Estimated by a model fitted to DFT

The V_S-Cu_i complex in molybdenite (MoS2) (space group P63/mmc) was studied in ML-HSE06, where its charge-conserving binding energy for v_S(-1) + Cu_i(+1) → v_S–Cu_i(0) equals 1.44 eV.
Mn on Al's site next to Sn on Al's site in wurtzite AlN (space group P63mc) was studied in estimated HSE06, where its binding energy (positive if they attract) (Mn_Al(-1) + Sn_Al(+1) → Mn_Al–Sn_Al(0)) equals 0.61 eV.